Within ML-DFT (r2SCAN), Yb2Zn17 (R-3m) is found to have an unscreened plasma frequency of 4.04 eV.
CrMnIr2 (P4/mmm) was studied in ML-DFT (r2SCAN), where its unscreened plasma frequency equals 5.43 eV.
Sc2Ge6Zn (P4/mmm) was studied in ML-DFT (r2SCAN), where its unscreened plasma frequency equals 5.73 eV.
Within ML-DFT (r2SCAN), Al4Pd3Co (Pm) is found to have an unscreened plasma frequency of 4.37 eV.
Fe4Co13Si3B3 (Cm) was studied in ML-DFT (r2SCAN), where its unscreened plasma frequency equals 2.93 eV.
Within ML-DFT (r2SCAN), YZr3Sb2 (C2/m) is found to have an unscreened plasma frequency of 2.27 eV.
YGaSi2Ir3Rh (P321) was studied in ML-DFT (r2SCAN), where its unscreened plasma frequency equals 3.02 eV.
Within ML-DFT (r2SCAN), La2GaGe (P21/m) is found to have an unscreened plasma frequency of 2.38 eV.